# Predictions of a model fitted to DFT

According to ML-r2SCAN+rVV10, a-Si0.93Mg0.07O1.93 (remark: a learned potential made the glass) has an elastic modulus of 70 GPa.
At the ML-r2SCAN+rVV10 level, SmRh(111) with a NaErS2(0001) overlayer (remark: this method failed a lab check) shows a W_sep of 1.27 J m-2.
According to ML-r²SCAN, the (112) surface of Mo3Co4 [I4/mmm] has an E_vac − EF of 4.27 eV.
At the ML-r2SCAN+rVV10 level, Ca11AlP9 (calcium aluminum phosphide) [F-43m] shows a valence-band hole effective mass of 2.35 m0.
According to ML-r2SCAN+rVV10, a-BSiOxNy (B:Si = 71:29, O:N = 46:54) (remark: a learned potential made the glass) has a formation energy relative to the pure elements of -1.67 eV atom⁻¹.
At the ML-r2SCAN+rVV10 with HSE06 band edges level, Pd(111) in contact with rock salt-structured CaO(110) shows an electron Schottky barrier of 2.76 eV.
At the ML-r2SCAN+rVV10 level, a VSe2 contact to monolayer MoTe2 shows a work per unit area to rigidly separate the interface of 0.34 J m-2.
At the ML-r2SCAN+rVV10 level, I41/amd WB(001) on I-4 Ni3P(100), fit 3 (remark: this method failed a lab check) shows a W_sep of 4.15 J m-2.